Neural-network predictions for known or invented materials (not simulated directly)

With ML-HSE06 with spin–orbit coupling, we obtain for the interface of In0.75Al0.25As0.625P0.375 with indium arsenide, strained to Zn0.5625Cd0.4375Te (110) (remark: this method failed a lab check) a valence band lineup (In0.75Al0.25As0.625P0.375 measured from InAs) of -0.1 eV.
With ML-r2SCAN on a learned potential's paths, we obtain for interstitial scandium (Sc_i) diffusion in Sc2 Si1 [#194] (path: the easiest) a migration energy ΔEm of 0.4 eV.